A fitted model's guesses for real and hypothetical materials.

| Crystal | Symmetry | Case | Method | Remark | Result |
|---|---|---|---|---|---|
| Ba2GeN3 | P-1 | for T = 300 K | ML-r2SCAN meta-GGA | - | monoisotopic lattice thermal conductivity 2.02 W/m-K |
| CsTlP2S6 | Pmmn | - | ML-r2SCAN meta-GGA | - | shear modulus of elasticity 5.9 GPa |
| elpasolite Cs2NaErCl6 | - | zirconium atom occupying an erbium lattice site | ML-r2SCAN+rVV10 with HSE06 band edges | further charges may be stable; 4f levels left out | (0/1+) donor level above the valence band 4.13 eV |
| single-layer HfSe2 contacted by WSi2(110) | - | - | ML-r2SCAN+rVV10 | - | Wad (unrelaxed) 0.77 J m-2 |
| Ca4Sb3 (211) surface | I-43d | - | ML-r2SCAN meta-GGA | - | H adsorption energy (r2SCAN) -0.11 eV |
| Hf0.7Al0.3O1.85/Ge interface | - | - | ML-r2SCAN with hybrid band edges | a learned potential made the glass; this method failed a lab check | conduction-edge offset (barrier for electrons) 2.83 eV |
| crystalline Zr3AlC4 on amorphous HfO2 | - | - | ML-r2SCAN meta-GGA | a learned potential made the glass; this method failed a lab check | EWF 3.47 eV |
| tetragonal ZnGeAs2(110)/cubic BaSe(100) interface | - | - | ML-r2SCAN+rVV10 with HSE06 band edges | - | valence band offset ΔEv (positive if lower in BaSe) 0.96 eV |
| LaFeGe2O7 (01-12) surface | P3_221 | - | ML-r2SCAN meta-GGA | - | surface formation energy 0.96 J m-2 |
| Mo | Im-3m | dilute Y solute | ML-r2SCAN meta-GGA | - | solution energy E_sol (elemental solute reference) 1.68 eV |
| Nb4C3Th2 | R-3m | - | ML-r2SCAN meta-GGA | - | compression modulus 162 GPa |
| rhombohedral NaScO2(0001)/cubic SrTiO3(110) interface | - | - | ML-r2SCAN+rVV10 with HSE06 band edges | - | valence band offset ΔEv (positive if lower in SrTiO3) 1.80 eV |